Properties predicted by machine learning for possibly hypothetical materials (not calculations):

C17H15N3OS (space group P-1) | ML-r2SCAN+rVV10 | hole mass 9.5 m_e
CsMn2PdBr8 (space group R-3) | ML-r2SCAN+U+rVV10 | hole mass 3.22 m_e
suredaite (PbSnS3) | ML-r2SCAN+rVV10 | hole mass 0.93 m_e
YLuGe2O7 (space group Pm) | ML-r²SCAN | hole mass 3.8 m_e